Machine-learning estimates, not calculations

compound & theory & remark & separation work [J/m2] \\
\hline
C15 PrPt2 (100) on top of cubic La (100) & ML-estimated r²SCAN+rVV10 & - & 3.03 \\
orthorhombic Ni3B (010) on top of cubic NbO (100) & ML-estimated r²SCAN+rVV10 & - & 4.57 \\
tetragonal NbP (001) on top of tetragonal Pr2O2Te (103) & ML-estimated r²SCAN+rVV10 & this method failed a lab check: work of separation & 2.11 \\
Fd-3m LaNi2(100) on I4/mcm Ba3SiO5(001) & ML-estimated r²SCAN+rVV10 & this method failed a lab check: work of separation & 1.5 \\